All values below are estimates from a machine-learned model of what the named method would give, not calculations or measurements. Some random noise has been added.

For Ca on Si's site next to P on Si's site in diamond cubic Si (Fd-3m), ML-predicted HSE06 gives the binding energy for neutral defects (isolated defects minus complex) as about 1.9 eV.
Property: total complex binding energy (summed formation energies of the neutral constituents minus that of the neutral cluster); system: a vacancy whose nearest neighbours include two Zn and one P in silicon (Si); ML-predicted HSE06 value: about 5.0 eV.
The ML-predicted r²SCAN data give the interfacial segregation energy (energy at the preferred interface site, taking the semiconductor interior as zero) for a substitutional indium atom at the boundary between SiGe(100) and a film of CaGe (remark: an idealized interface) as -0.91 eV.
Result for a complex of a Bi dopant on a W site and a Ge dopant on a W site in 2H-WSe2, ML-predicted HSE06 level, binding energy for neutral pair from neutral constituents (energy cost of separating the pair): 0.5 eV.
Note that the ML-predicted HSE06 complex binding energy (energy released on pairing) for neutral defects for Li on Si's site next to interstitial Fe in diamond cubic Si (Fd-3m) is 2.2 eV.
Property: binding energy (positive if they attract) (between neutral defects); system: Co on Al's site next to La on Al's site in theta-Al2O3 (C2/m); ML-predicted HSE06 value: about 0.35 eV.
Within the ML-predicted HSE06 approximation, the pair binding energy (isolated defects minus complex) for neutral defects for the Na<sub>i</sub>-Ta<sub>i</sub> complex in AlN takes the value about 1.6 eV.
Based on ML-predicted HSE06, the stepwise interstitial binding energy for the ruthenium interstitial attached to the vacancy-centred In3V cluster in diamond cubic Si (Fd-3m) (remark: all defects neutral) is estimated at about 1.7 eV.
Checked the ML-predicted HSE06 trapping energy (energy released when the neutral cluster binds one more neutral interstitial) for diamond-cubic Ge (Fd3̄m, No. 227) containing interstitial niobium attached to a vacant site bordered by three Bi in substitutional positions and got about 1.3 eV.
The ML-predicted r2SCAN+rVV10 data give the relaxed work of adhesion for TiN(001) in contact with NiSi2(110) (fluorite structure) across an interface containing 11.0 atoms/nm² of sulfur (remark: this method has passed no lab check, and failed one on pairs that react) as 1.6 J/m².
The value we adopt for the ML-predicted r²SCAN bulk-to-interface segregation energy of YGe (CrB type) on Ge(100) with the sulfur interstitial at the interface (remark: an idealized interface) is -3.1 eV.
For a system consisting of the Cu(111)-on-MoO3(100) (molybdite structure) interface carrying an amount of sulfur equivalent to 1/4 ML (remark: this method failed a lab check: a work of adhesion's change between two substrates), the ML-predicted r2SCAN+rVV10 work of separation after relaxation is 0.44 J/m².
System: La2O3(0001) (A-type sesquioxide structure) covered first with boron impurities at 7.5e14 cm⁻² and then with La(001) (remark: not checked against measurements); functional: ML-predicted r²SCAN; film-substrate work of separation (including relaxation, with the impurity remaining on the surface where it is more stable): 1.0 J/m².
The predicted interfacial work of separation for the Cu(111)/LaGaO3(100) (orthorhombic perovskite structure) interface after the addition of boron impurities at 1.2e15 cm⁻² (remark: not checked against measurements), using ML-predicted r²SCAN, is 1.6 J/m².
We consider the selenium-on-Ge substitution at the interface that Ge(110) forms with TaSi2 (CrSi2 type) (remark: an idealized interface), for which the ML-predicted r²SCAN interface segregation energy (lowest-energy interface site minus semiconductor bulk site) is -2.67 eV.
